These calculated values have been blurred a little, so none is exact

1. tungstenite (tungsten disulfide) in P6₃/mmc, no. 194, W vacancy adjacent to a Mo substitutional on W: approximate HSE06 (remark: Mo_W–v_W(-3) may not be converged; v_W(-3) may not be converged) binding energy (positive if they attract) (Mo_W(0) + v_W(-3) → Mo_W–v_W(-3)) 0.41 eV
2. HfZrO4 in Pc, Al on Zr's site next to Sc on Hf's site, an ordered alloy: approximate HSE06 (remark: Al_Zr–Sc_Hf can rearrange into a lower defect) binding energy (positive if they attract) (Fermi level at the conduction band's bottom) 0.15 eV
3. monoclinic zirconia in P2₁/c, no. 14, N substitutional on O adjacent to a Ca substitutional on Zr: approximate HSE06 (remark: the host may rearrange around Ca_Zr(0); the host may rearrange around N_O(+3)) binding energy (positive if they attract) (Ca_Zr(0) + N_O(+3) → Ca_Zr–N_O(+3)) 2.44 eV
4. α-alumina, Ge substitutional on Al adjacent to a Cl substitutional on O: approximate HSE06 (remark: the host may rearrange around Cl_O(-1)) binding energy (positive if they attract) (Cl_O(-1) + Ge_Al(-1) → Cl_O–Ge_Al(-2)) 1.77 eV
5. silicon-I, interstitial Si adjacent to As at a substitutional site: approximate HSE06 binding energy (positive if they attract) (As_Si(+1) + Si_i(0) → As_Si–Si_i(+1)) 0.29 eV
6. wurtzite gallium nitride in P6₃mc, no. 186, interstitial H adjacent to a Mn substitutional on Ga: approximate HSE06 binding energy (positive if they attract) (Mn_Ga(0) + H_i(+1) → Mn_Ga–H_i(+1)) 0.59 eV
7. 4H-silicon carbide, C vacancy adjacent to an O substitutional on C: approximate HSE06 binding energy (positive if they attract) (O_C(0) + v_C(0) → O_C–v_C(0)) 2.47 eV
8. m-hafnium oxide, In substitutional on Hf adjacent to an In substitutional on Hf: approximate HSE06 binding energy (positive if they attract) (In_Hf(0) + In_Hf(0) → In_Hf–In_Hf(0)) 1.04 eV
9. wurtzite aluminum nitride, Ti substitutional on Al adjacent to a Ge substitutional on Al: approximate HSE06 binding energy (positive if they attract) (Ge_Al(-1) + Ti_Al(-1) → Ge_Al–Ti_Al(-2)) -0.02 eV
10. germanium-I, Sb at a substitutional site adjacent to In at a substitutional site: approximate HSE06 binding energy (positive if they attract) (Fermi level at mid-gap) 0.63 eV
11. α-quartz silica in P3₂21, no. 154, interstitial H adjacent to a Ge substitutional on Si: approximate HSE06 binding energy (positive if they attract) (between neutral defects) 1.4 eV
12. beta-gallium oxide in C2/m, no. 12, O vacancy adjacent to a Be substitutional on Ga: approximate HSE06 binding energy (positive if they attract) (between neutral defects) 1.76 eV
13. bixbyite indium oxide, interstitial O adjacent to a Sn substitutional on In: approximate HSE06 binding energy (positive if they attract) (Sn_In(+1) + O_i(+1) → Sn_In–O_i(+2)) -0.79 eV
14. ZB gallium arsenide, Sn substitutional on Ga adjacent to a S substitutional on As: approximate HSE06 binding energy (positive if they attract) (between neutral defects) 0.89 eV
15. B1 magnesium oxide, Ti substitutional on Mg adjacent to a N substitutional on O: approximate HSE06 binding energy (positive if they attract) (N_O(0) + Ti_Mg(+2) → N_O–Ti_Mg(+2)) 0.11 eV
16. wurtzite zinc oxide in P6₃mc, no. 186, interstitial H adjacent to a Na substitutional on Zn: approximate HSE06 (remark: a level of Na_Zn may be missing) binding energy (positive if they attract) (Fermi level at mid-gap) 0.78 eV